Estimated by a model fitted to DFT

Fd3̄m LaPt₂(111) on Fd3̄m Ge(100); ML-predicted r²SCAN+rVV10 (remark: this method failed a lab check: work of separation); work of separation: 2.43 J/m²
Fd-3m Pd13Te3(111) on F-43m ZnTe(111)B; ML-predicted r²SCAN+rVV10 (remark: this method failed a lab check: work of separation); work of separation: 1.77 J/m²
P6₃/mmc Mg(0001) on P6₃22 BaAl₂O₄(0001); ML-predicted r²SCAN+rVV10 (remark: this method failed a lab check: work of separation); work of separation: 1.12 J/m²
Cmcm ScSi(111) on P-6m2 NbN(10-12); ML-predicted r²SCAN+rVV10; work of separation: 2.83 J/m²
I4₁md NbP(101) on R3̄m Sr₂NI(0001); ML-predicted r²SCAN+rVV10 (remark: this method failed a lab check: work of separation); work of separation: 0.22 J/m²
Im-3m Cs(111) on P-3c1 Mg4Nb2O9(0001); ML-predicted r²SCAN+rVV10 (remark: this method failed a lab check: work of separation); work of separation: 0.74 J/m²
CuZn(110) on top of Ca-terminated CaZrO₃(010); ML-predicted r²SCAN+rVV10 (remark: this method failed a lab check: a work of adhesion's change between two substrates); work of separation: 1.01 J/m²
Im3̄m Fe(110) on P2₁3 ZrOS(110); ML-predicted r²SCAN+rVV10 (remark: this method failed a lab check: work of separation); work of separation: 1.98 J/m²